| Crystal | Space group | System | Method | Remark | Result |
|---|---|---|---|---|---|
| LTT La2CoO4 | - | - | ML-r2SCAN | - | shear modulus 50 GPa |
| Ta4Pt2Cu | R-3m | (01-12) surface | ML-r2SCAN | - | work function 4.34 eV |
| amorphous Al2O3-doped GeO2 (23.5 mol% Al2O3) | - | - | ML-r2SCAN | a learned potential made the glass | static dielectric constant 7.39 |
| I-42d CuBSe2(101) on P63/mmc La(0001) | - | - | ML-r2SCAN+rVV10 | this method failed a lab check | work of separation 2.28 J/m² |
| amorphous S86Si14 | - | - | ML-r2SCAN+rVV10 | a learned potential made the glass | formation energy -0.21 eV/atom |
| interface of GaSb with Hg0.5625Zn0.4375S0.6875Se0.3125, coherently strained to (110)-oriented GaSb | - | - | ML-HSE06 + spin-orbit coupling | this method failed a lab check | electron barrier from the first layer into the second -1.12 eV |
| cubic TiIr3(100)/trigonal Sb2Te(0001) junction | - | - | ML-r2SCAN+rVV10 | this method failed a lab check | work of separation 2.63 J/m² |
| SiO2/HfO2 (amorphous, oxide dipole layer with Cs/Ga = 75/25) | - | - | ML-r2SCAN | a learned potential made the glass; this method failed a lab check; the HfO2 is largely crystalline | threshold shift -1.750 V |